# Output of a DFT surrogate for known or invented materials

an ML model of a dielectric-dependent hybrid + spin-orbit coupling gives β-Al1.25In0.25Ga0.5O3/β-In0.25Ga1.75O3 on β-Al0.75Ga1.25O3(010) (remark: this method failed a lab check) an electron barrier from the first layer into the second of -1.0 eV.
an ML model of a dielectric-dependent hybrid + spin-orbit coupling predicts that the PbTiO<sub>3</sub>/SrHf<sub>0.75</sub>Sn<sub>0.25</sub>O<sub>3</sub> heterojunction, coherently strained to (001)-oriented Ba<sub>0.5</sub>Pb<sub>0.5</sub>TiO<sub>3</sub> (remark: this method failed a lab check) has an electron barrier from the first layer into the second of 2.8 eV.
an ML model of a dielectric-dependent hybrid + spin-orbit coupling predicts that the β-Al<sub>1.5</sub>In<sub>0.5</sub>O<sub>3</sub>/β-Al<sub>0.5</sub>Ga<sub>1.5</sub>O<sub>3</sub> heterojunction, coherently strained to (−201)-oriented β-Ga<sub>2</sub>O<sub>3</sub> (remark: this method failed a lab check) has an electron barrier from the first layer into the second of -0.7 eV.
an ML model of a dielectric-dependent hybrid + spin-orbit coupling predicts that the β-Al<sub>0.75</sub>Ga<sub>1.25</sub>O<sub>3</sub>/β-Al<sub>1.25</sub>Ga<sub>0.75</sub>O<sub>3</sub> heterojunction, coherently strained to (010)-oriented β-Al<sub>0.25</sub>Ga<sub>1.75</sub>O<sub>3</sub> (remark: this method failed a lab check) has an electron barrier from the first layer into the second of 0.5 eV.